According to ML-r²SCAN, V6AlSn (Pm-3) has a wavelength at the reflectance minimum of 532 nm.
According to ML-r2SCAN+rVV10, Pu6CI15 (Im-3m) has a spin polarization of the current of 100 %.
At the ML-r²SCAN level, CaIr2Tb5 (Immm) shows a quasi-static Q_LSPR (−ε1/ε2) at 633 nm of 0.12.
According to ML-r²SCAN, Au2CaH2 (P4/nmm) has a Debye temperature of 193 K.
According to ML-r²SCAN, Zn3GaDyO6 (P21/m) (remark: 4f levels left out) has an estimated change in band gap per unit volumetric strain of -2.37 eV.
At the ML-r²SCAN level, AlBeC2 (R3) shows an estimated dE_g^dir/d ln V of 0.26 eV.
According to ML-r²SCAN, In4PtRh2 (I4/mmm) has a CIELAB lightness of 73.4.
According to ML-r²SCAN, RhScSb2 (P-3m1) has a ρλ product along the least favorable axis of 27.7 ×10⁻¹⁶ Ω m².
According to ML-r²SCAN, PtRh4 (Immm) has a spectral width of the hyperbolic regime of 0.000 eV.
At the ML-r²SCAN level, La3Mg5Ga5Ni8Sn (P-43m) shows an ε2^inter(0.75 eV) of 50.7.
According to ML-r²SCAN, Mg3Sr2Zn9 (Immm) has a lowest plasmon energy ħω_pl of 11.3 eV.
At the ML-r2SCAN+rVV10 and r2SCAN level, Lu3Al6Cr2P3S24 (P1) shows a total IR intensity of 10015 km/mol.
At the ML-r²SCAN level, RhMoV14 (P4/mmm) shows a net magnetization of 0.001 Bohr magnetons per atom.
At the ML-r2SCAN + SOC level, TiCuTeO6 (C2/c) shows a VB spin splitting of 0.00 meV.
According to ML-r2SCAN with HSE06 band edges, La replacing Ba (La_Ba) in Mg5BaAs4 (P-3m1) (remark: further charges may be stable) has a (0/+) charge transition level below the CBM of 0.01 eV.
According to ML-r²SCAN, MgLiAs (F-43c) has an integrated IR intensity (strongest peak) of 820 km/mol.